ML-r2SCAN gives ScGa on top of AlP(110) an interface energy E_int of -0.29 J/m2. ML-r2SCAN gives the (100) surface of Mg2RhBi5 in Cmcm a r²SCAN adsorption energy of OOH of 3.12 eV. ML-r2SCAN predicts that a fcc In(100) slab has an E_surf of 0.38 J/m2. ML-LDA gives V3CdN in Pm-3m a formation energy of -0.53 eV/atom. ML-r2SCAN+rVV10 predicts that non-crystalline ZrSiHfOxNy (Zr:Si:Hf = 88:7:5, O:N = 50:50) (remark: a learned potential made the glass) has a material density of 5.69 g cm⁻³. ML-r2SCAN+rVV10 predicts that Ba₁₆OS₁₅ in Im-3m has a formation energy of -2.42 eV/atom. ML-r2SCAN+U, with PBEsol+U's ε∞ gives Ba3SrSnO6 in P21 an εs of 18.6. ML-r2SCAN+rVV10 gives Sr₄NpSb₂Te₃ in P-6m2 a rigidity modulus of 24.8 GPa. ML-r2SCAN gives a Ti₃PdIn₂(112) slab in P4/mmm a work function of 4.13 eV. ML-r2SCAN+rVV10 predicts that the rutile-type RuO₂(100)/tetragonal CoPt(001) interface, fit 2 (remark: this method failed a lab check) has a work of separation of 3.42 J/m2. ML-r2SCAN predicts that a neutral Pt vacancy defect (v_Pt) in La₃Zn₃Ga₃Pt in C2/m (at the Pt-rich extreme) has a defect formation enthalpy ΔHf of 2.86 eV. ML-r2SCAN+rVV10 with HSE06 band edges predicts that B1 MgO(100) contacted by rhombohedral Bi₄Se₃(0001) (remark: this method failed a lab check) has an n-type Schottky barrier height of 4.63 eV. ML-r2SCAN with HSE06 band edges predicts that Al vacancy in Sc3AlO6 in R-3 (in the growth that favours it most) (remark: further charges may be stable) has a defect formation energy at mid-gap of 2.09 eV. ML-r2SCAN predicts that CrIn₇Co₂Si₂Ge₂O₂₂ in P-1 has a rigidity modulus of 70 GPa. ML-HSE06 gives Cd₆SnSe₄S₄ in P-42m an ε∞ of 5.81. ML-r2SCAN+rVV10 predicts that the hexagonal YSi₂(10-10)/orthorhombic Bi₂TeO₆(010) interface, fit 2 (remark: this method failed a lab check) has a work of separation of 2.87 J/m2. ML-r2SCAN+rVV10 with HSE06 band edges predicts that a NaCl-type LiI(110)/HfO₂(001) (Pbca) heterostructure has a VBM of the film relative to the substrate of 2.24 eV. ML-r2SCAN gives P in the Cu matrix (T = 650 K) a ΔG_seg (bulk → GB) of -0.85 eV. ML-r2SCAN+rVV10 with HSE06 band edges predicts that a monoclinic LaTaO₄(100)/m-LaVO₄(001) heterostructure has a VBM of the film relative to the substrate of 0.56 eV. ML-r2SCAN+rVV10 gives Y₉Si₂GeN₆ in P4/mmm an estimated band gap of 0.00 eV. ML-r2SCAN+rVV10 predicts that BiOI monolayer on a Ti₃C₂Cl₂ electrode has an unrelaxed work of separation W_sep of 0.22 J/m2. ML-r2SCAN+rVV10 gives Rb₂OsBr₄F₂ in I4/mmm an electron effective mass m* of 22.8 m₀. ML-r2SCAN predicts that the amorphous SiO₂/HfO₂ interface modified by an oxide layer of 50 at.% Sc and 50 at.% Tl on a cation basis (remark: a learned potential made the glass; this method failed a lab check; the HfO2 is largely crystalline) has a threshold voltage shift of -0.715 V. ML-r2SCAN gives the (40-1) surface of Mo8Si in C2/m an E_surf of 2.96 J/m2.